Estimated by a model fitted to DFT

ML-estimated HSE06 predicts that a single Fe atom replacing Al in the first coordination shell of substitutional Y on the Al site in α-Al2O3 has a fixed-charge binding energy for Fe_Al(+2) + Y_Al(0) → Fe_Al–Y_Al(+2) of 0.27 eV. estimated HSE06 gives a Sb atom occupying a Si site next to a vacancy on the Si site in 4H-SiC (space group P63mc) a binding energy (positive if they attract) (Sb_Si(+1) + v_Si(-4) → Sb_Si–v_Si(-3)) of 2.01 eV. estimated HSE06 predicts that the nearest-neighbour configuration of the Y_Ti substitutional defect and an interstitial Mn atom in rutile (TiO2) (remark: shallow levels aren't counted) has a 0/-1 level, VBM-referenced of 2.84 eV. ML-estimated HSE06 predicts that a single Sn atom replacing Hf immediately neighbouring the N_O substitutional defect in monoclinic HfO2 has a binding energy (attraction positive) for N_O(+3) + Sn_Hf(0) → N_O–Sn_Hf(+3) of 0.59 eV.